Approximate values from a learned model for materials that may not exist (not simulated directly).

At the ML-HSE06 hybrid DFT level, the (0001) rhombohedral Y6TeO12 surface (R-3, no. 148) (from the bulk band edges) shows an IP of 7.24 eV.
According to ML-r2SCAN meta-GGA, W with O in solid solution (450 K) has a grain-boundary segregation free energy ΔG_seg of -3.15 eV.
According to ML-r2SCAN+rVV10, a film of LiZn(100) (Fd-3m) on LaSn3(110) (Pm-3m) (remark: this method failed a lab check) has a work of separation of 1.60 J m-2.
At the ML-r2SCAN+rVV10 with HSE06 band edges level, Pt3Sn(111) on a KBr(001) substrate shows an n-type SBH of 3.01 eV.
At the ML-r2SCAN+U level, triclinic CoCr2V3P6O24 (P1, no. 1) shows an E_f of -2.40 eV/atom.
At the ML-r2SCAN meta-GGA level, Co32Nb16P52 glass (remark: a learned potential made the glass) shows a per-atom formation energy of -0.42 eV/atom.
According to ML-r2SCAN+U, monoclinic AmCoW2O6 (Cc, no. 9) has a hole mass of 11.0 m_0.
At the ML-r2SCAN+D3 level, Ge57As20S23 glass (remark: a learned potential made the glass) shows a ΔE_form of -0.04 eV/atom.